At the ML-r²SCAN level, Nb<sub>4</sub>N<sub>5</sub> deposited on 4H-SiC(0001) shows an interface energy of 0.65 J/m².
According to ML-r²SCAN, the Ca-Pr-Sc-Pd compound Ca<sub>6</sub>PrSc<sub>2</sub>Pd<sub>2</sub> (space group Cmc2<sub>1</sub>) has a shear modulus of 12.2 GPa.
At the ML model of a dielectric-dependent hybrid+SOC level, NaNbO3/SrTiO3 on AgTaO3(001) (remark: this method failed a lab check) shows a hole barrier from the first layer into the second of -0.30 eV.
According to ML-r²SCAN, ZnGeSbP (space group R3m) (remark: without LO-TO splitting) has a top optical phonon of 356 cm⁻¹.